# Neural-network predictions (not calculations)

- Ba2Pa2O7 in Fd-3m: ML-HSE06 hybrid DFT (remark: without LO-TO splitting) highest Γ-point phonon frequency 727 cm⁻¹